Estimated by a model fitted to DFT

ML-predicted r2SCAN+rVV10 gives R-3m As(0001) on an I41/amd TiO2(101) substrate (remark: this method failed a lab check: work of separation) an ideal work of separation (W_sep) of 0.31 J/m^2.
ML-predicted r2SCAN+rVV10 gives Fm-3m ThP(100) on Fm-3m NbN(100) an ideal work of separation (W_sep) of 1.43 J/m^2.
ML-predicted r2SCAN+rVV10 gives Ibam Ba2ZnBi2(110) on a P-3m1 CaZn2As2(0001) substrate an ideal work of separation (W_sep) of 0.7 J/m^2.
ML-predicted r2SCAN+rVV10 predicts that Fm-3m Ag(111) on a Pbcn V2C(110) substrate has an ideal work of separation (W_sep) of 2.91 J/m^2.